Surrogate-model predictions

rhombohedral MoB2 (01-12) deposited on hexagonal VB2 (10-12) was studied in ML-r²SCAN+rVV10, where its work of separation equals 3.74 J/m².
cubic YZn (111) deposited on t-ZrO2 (001) was studied in ML-r²SCAN+rVV10 (remark: this method failed a lab check: work of separation), where its work of separation equals 1.64 J/m².
P3121 GaPO4(0001) on P-3m1 Ag2BaS2(0001) was studied in ML-r²SCAN+rVV10, where its work of separation equals 0.63 J/m².
Within ML-r²SCAN+rVV10, P-6m2 TaN(10-11) on I4/mmm Pt2Si(100) is found to have a work of separation of 3.93 J/m².
P63/mcm Y5Si3(10-10) on Fm-3m KCl(100) was studied in ML-r²SCAN+rVV10 (remark: this method failed a lab check: work of separation), where its work of separation equals 0.57 J/m².
Within ML-r²SCAN+rVV10, L12 ScRh3 (110) deposited on rhombohedral Ti5Al2C3 (0001) is found to have a work of separation of 5.25 J/m².
Within ML-r²SCAN+rVV10, tetragonal TiAl (101) deposited on orthorhombic Ag2SO4 (011) (remark: this method failed a lab check: work of separation) is found to have a work of separation of 2.01 J/m².
Within ML-r²SCAN+rVV10, face-centered cubic Pd (110) deposited on orthorhombic PdF4 (110) (remark: this method failed a lab check: work of separation) is found to have a work of separation of 2.14 J/m².
Within ML-r²SCAN+rVV10, full-Heusler Co2FeSi (110) deposited on rhombohedral CuInO2 (11-20) (remark: this method failed a lab check: work of separation) is found to have a work of separation of 2.08 J/m².
tetragonal Pt3Ge (101) deposited on monoclinic ScAl3N4 (010) [wurtzite (11-20)] was studied in ML-r²SCAN+rVV10 (remark: this method failed a lab check: work of separation), where its work of separation equals 2.4 J/m².
Within ML-r²SCAN+rVV10, I4/mmm RbAgO(101) on R-3c InF3(01-12) is found to have a work of separation of 0.54 J/m².
I4/mcm Ni2B(211) on P63/mmc Ru(10-11) was studied in ML-r²SCAN+rVV10, where its work of separation equals 5.28 J/m².
Within ML-r²SCAN+rVV10, hexagonal Ta3AlC2 (0001) deposited on cubic PbTe (100) (remark: this method failed a lab check: work of separation) is found to have a work of separation of 2.18 J/m².
Within ML-r²SCAN+rVV10, hexagonal WC (11-20) deposited on cubic BaTe (100) (remark: this method failed a lab check: work of separation) is found to have a work of separation of 1.63 J/m².
cubic MgAu (100) deposited on trigonal CaMg2N2 (0001) was studied in ML-r²SCAN+rVV10 (remark: this method failed a lab check: work of separation), where its work of separation equals 1.24 J/m².
cubic TiIr3 (100) deposited on rhombohedral RbTmS2 (10-11) was studied in ML-r²SCAN+rVV10 (remark: this method failed a lab check: work of separation), where its work of separation equals 1.6 J/m².
Within ML-r²SCAN+rVV10, P63/mmc YCuO2(10-10) on I-42d MgSiAs2(100) is found to have a work of separation of 0.99 J/m².
Pm-3m HfIr3(110) on Fd-3m Bi2Sn2O7(110) was studied in ML-r²SCAN+rVV10 (remark: this method failed a lab check: work of separation), where its work of separation equals 3.09 J/m².
Within ML-r²SCAN+rVV10, P4/nmm SnO(001) on R-3m CaCN2(01-12) is found to have a work of separation of 0.29 J/m².
Within ML-r²SCAN+rVV10, γ-Ni (100) deposited on cubic ScAs (100) is found to have a work of separation of 2.82 J/m².
Within ML-r²SCAN+rVV10, cubic ZrC (100) deposited on cubic V3Sn (100) is found to have a work of separation of 3.51 J/m².
Pnma SrZrO3(101) on Fm-3m CaSe(100) was studied in ML-r²SCAN+rVV10, where its work of separation equals 1.4 J/m².
Within ML-r²SCAN+rVV10, monoclinic BiSe2 (10-1) deposited on hexagonal CaAgP (10-10) is found to have a work of separation of 1.77 J/m².
orthorhombic BaMgF4 (010) deposited on cubic CsAu (100) was studied in ML-r²SCAN+rVV10, where its work of separation equals 0.38 J/m².
tetragonal Pd4S (001) deposited on face-centered cubic Pd (100) was studied in ML-r²SCAN+rVV10, where its work of separation equals 3.24 J/m².
ε-Ni3N (0001) deposited on α-Ga (001) was studied in ML-r²SCAN+rVV10, where its work of separation equals 3.55 J/m².
orthorhombic Ir2Si (001) deposited on cubic Co2MnSi (111) was studied in ML-r²SCAN+rVV10, where its work of separation equals 4.32 J/m².
Within ML-r²SCAN+rVV10, hexagonal LiPd (10-10) deposited on orthorhombic RuAs2 (010) (remark: this method failed a lab check: work of separation) is found to have a work of separation of 2.46 J/m².
Within ML-r²SCAN+rVV10, orthorhombic YF3 (010) deposited on B3 AlSb (110) is found to have a work of separation of 0.5 J/m².
tetragonal Ni2B (110) deposited on tetragonal CdSnAs2 (110) was studied in ML-r²SCAN+rVV10 (remark: this method failed a lab check: work of separation), where its work of separation equals 2.73 J/m².
Pb(001) on LaPO4(001) (monazite structure) was studied in ML-r²SCAN+rVV10 (remark: this method failed a lab check: a work of adhesion's change between two substrates), where its work of separation equals 0.38 J/m².
a film of Be (0001) on CaO (001) (rock salt type) was studied in ML-r²SCAN+rVV10 (remark: this method failed a lab check: a work of adhesion's change between two substrates), where its work of separation equals 0.68 J/m².